Machine-learning estimates, not calculations

According to surrogate r²SCAN+rVV10, a tetragonal MnIr(110)/orthorhombic SrCaGe(001) stack (remark: this method failed a lab check: work of separation) has a W_sep of 2.26 J m⁻².